# Approximate values from a learned model (not calculations)

| Compound | Symmetry | Functional | Estimated bandgap [eV] |
|---|---|---|---|
| Al33AuBi16Rb6Sb20 | P-1 | ML-hybrid DFT (HSE06) | 0.83 |
| Mg2Be3Se5 | I-4m2 | ML-evGW0 | 4.43 |
| CdSe4SiTl2 | I-42m | ML-hybrid DFT (HSE06) | 1.34 |
| N3PSrZn | Cc | ML-hybrid DFT (HSE06) | 4.12 |
| BrN | P63mc | ML-GW (G0W0@r²SCAN) | 5.20 |
| Cr3F33Hf4Sn2 | Pmma | ML-hybrid DFT (HSE06) | 4.85 |
| BrLa6N3S4 | Pnma | ML-hybrid DFT (HSE06) | 2.15 |
| O7P2Pt2 | C2/m | ML-GW (G0W0@r²SCAN) | 3.27 |
| trifluorosulfonium tetrafluoroborate | Cmc21 | ML-hybrid DFT (HSE06) | 7.81 |
| Ca2InO6Rh | P21/c | ML-hybrid DFT (HSE06) | 1.24 |
| Ag4Mg9Sc11 | Cmmm | ML-hybrid DFT (HSE06) | 0.00 |
| InTaS4 | P2/c | ML-HSE06+D3 | 1.28 |